Neural-network predictions for possibly hypothetical materials.

Q: What does ML-r²SCAN give for RbLaTbBe2H11 (P-1)?
A: The electron band mass is 1.21 m₀.

Task: estimate the ML-r²SCAN result for Tm3Fe5O12 (Pmna).
Answer: electron band mass 4.4 m₀

Q: What does ML-r²SCAN give for RbGaHP3O10 (P2/c)?
A: The electron band mass is 0.53 m₀.

Task: estimate the ML-r2SCAN+rVV10 result for Nb4Bi2TeH2Se10I4 (P-1).
Answer: electron band mass 1.75 m₀

Q: What does ML-r²SCAN give for SrCaAg2Te2F2 (P4mm)?
A: The electron band mass is 0.28 m₀.

Task: estimate the ML-r²SCAN result for La3CrIn3O12 (P2/c).
Answer: electron band mass 9.2 m₀

Q: What does ML-r²SCAN give for KLiCe2O5 (F-43m)?
A: The electron band mass is 31 m₀.

Q: What does ML-r²SCAN give for AgNaF5 (Immm)?
A: The electron band mass is 0.81 m₀.

Task: estimate the ML-r2SCAN+rVV10, without spin-orbit coupling, over all directions result for Zn2TeS (P-4m2).
Answer: electron band mass 0.169 m₀

Task: estimate the ML-r²SCAN result for Cs2Al2Bi2O7 (R3m).
Answer: electron band mass 0.88 m₀

Task: estimate the ML-r²SCAN result for SrOsF6 (P-1).
Answer: electron band mass 21.2 m₀

Task: estimate the ML-r2SCAN+U result for Co4Sn6Bi2PdO21 (Cmcm).
Answer: electron band mass 1.21 m₀

Q: What does ML-r2SCAN+U give for Li8PuMn2IO12 (C2)?
A: The electron band mass is 11.1 m₀.

Task: estimate the ML-r2SCAN+rVV10 result for C18H36Br20S4 (P-1).
Answer: electron band mass 2.8 m₀

Task: estimate the ML-r2SCAN+rVV10 result for Na3SiO3 (P2_1/c).
Answer: electron band mass 0.93 m₀

Task: estimate the ML-r2SCAN+rVV10 result for Sn4Se3S5 (P3m1).
Answer: electron band mass 0.41 m₀